Pb₂O(OH)I (#1); ML-r2SCAN; electronic permittivity by r2SCAN: 5.29
BeS2O7 (P-421m); ML-r2SCAN; electronic permittivity: 2.28
FeCuO₄·H₂O (#15); ML-r²SCAN+U and HSE06; electronic permittivity: 4.94
BaCoIO6 (P2/m); ML-r²SCANh; electronic permittivity: 3.78
Ca₂LaBiO₆ (#12); ML-HSE06; electronic permittivity: 3.95
SnGaVO₄ (#12); ML-HSE06; electronic permittivity: 4.90
Cs₄KSiBiAs₂ (#11); ML-HSEsol; electronic permittivity: 5.83
H₃₂C₃₅O₆ (#146); ML-r²SCAN and r²SCAN+rVV10; electronic permittivity: 2.73
LaAg₂InO₂Se₂ (#99); ML-r2SCAN; electronic permittivity: 7.66
Ba2Sc2O5 (Cm); ML-r2SCAN; electronic permittivity by r2SCAN: 4.04
Zn₂Ge₃O₈ (#212); ML-r2SCAN; electronic permittivity: 3.65
CuMgGeInS₄ (#7); ML-r2SCAN; electronic permittivity by r2SCAN: 6.75
Cs₂Be₂S₃ (#15); ML-HSE06; electronic permittivity: 3.58
Cs₂W₂O₇ (#14); ML-r2SCAN; electronic permittivity: 3.82
AcRe₂O₈Br (#12); ML-r2SCAN; electronic permittivity by r2SCAN: 2.93
Rb2CaMgTi4O11 (C2/c); ML-HSE06; electronic permittivity: 3.31
Fe₂SnS₄ (#111); ML-r2SCAN; electronic permittivity by r2SCAN: 8.4
CoFe₂O₄ (#227); ML-r²SCAN+U; electronic permittivity: 5.77
YMn₂NbO₆ (#146); ML-r2SCAN; electronic permittivity: 4.93
K₃AgTa₄O₁₂ (#229); ML-r2SCAN; electronic permittivity by r2SCAN: 5.27
TiSnO4 (P-421m); ML-HSE06; electronic permittivity: 4.85
C₈H₈AgN₃O₃ (#2); ML-r2SCAN; electronic permittivity: 3.07
Sc₃MnGaS₇ (#78); ML-r²SCAN and HSE06; electronic permittivity: 6.65
BaBiCuO2S (Cmcm); ML-HSE06; electronic permittivity: 5.86
Y₁₀Hg₅Te₁₂S₈ (#82); ML-r2SCAN; electronic permittivity by r2SCAN: 9.6
Ho6Zr4Ti2O21 (P-43m); ML-HSE06; electronic permittivity: 4.34
Ba₂CuCdO₄ (#123); ML-r²SCAN and HSE06; electronic permittivity: 4.55
Ga₂Si₂O₇ (#12); ML-r2SCAN; electronic permittivity: 3.21
Si3Mo2WO12 (P321); ML-HSE06, on the structure from r²SCAN+U; electronic permittivity: 4.02
Rb₅Se₃ (#87); ML-HSEsol; electronic permittivity: 3.48
Na₃Sr₄Sn₂Sb₃P₂ (#2); ML-r2SCAN; electronic permittivity: 9.8
CeCa₂H₇ (#92); ML-r²SCAN and PBEsol+U; electronic permittivity: 5.78